Surrogate-model predictions

## Sr(001) on TiAl-ended Ti3AlN(001) (antiperovskite structure)
ML-predicted r2SCAN+rVV10 results
remark: this method has passed no lab check, and failed one on pairs that react
ideal work of separation: 1.2 J/m^2

## YPt<sub>3</sub>(110) on a Sn(101) substrate
ML-predicted r2SCAN+rVV10 results
ideal work of separation: 3.4 J/m^2